a-(Ta2O5)0.802(BaO)0.198
functional: ML-r²SCAN with HSE06's shift
remark: a learned potential made the glass; this method failed a lab check
predicted Tauc gap: 4.68 eV

1L-SnS2 in contact with Pt(100)
functional: ML-r²SCAN+rVV10 with HSE06 band edges
remark: this method failed a lab check
electron barrier: 0.40 eV

La6NiIn2 intermetallic (space group #189)
functional: ML-r²SCAN
formation energy: -0.37 eV/atom

CdS0.3125Se0.6875/MgSe interface grown on InP(001)
functional: ML-HSE06 + SOC
remark: this method failed a lab check
electron barrier from the first layer into the second: 1.30 eV

P21/m Pt6Si5(001) on R3m MoS2(0001)
functional: ML-r²SCAN+rVV10
remark: this method failed a lab check
work of separation: 0.76 J/m²

Ag5 Se4 Te21 Y12 (space group #2)
functional: ML-r²SCAN
resistivity at 300 K: 81 μΩ cm

In2 Pt2 Ru1 Sn1 Y3 (space group #38)
functional: ML-r²SCAN
predicted band gap: 0.00 eV

ErSb deposited on InGaAs2(001)
functional: ML-r²SCAN
interface energy: 0.05 J/m²

francium silver bismuth chloride (Fr2AgBiCl6) (space group #225), (210) surface
functional: ML-RPBE
adsorption energy of NH2 by RPBE: 1.26 eV

calcium yttrium thorium carbide (Ca2Y8Th2C15) (space group #10)
functional: ML-GGA-PBEsol
bulk modulus: 96 GPa

aluminum chromium hafnium oxide (AlCrHfO6) (space group #102), 300 K
functional: ML-r²SCAN+U
isotopically pure lattice thermal conductivity: 5.3 W/(m K)

Pd (space group #225), dilute Ir impurity
functional: ML-r²SCAN
heat of solution from its element: 0.46 eV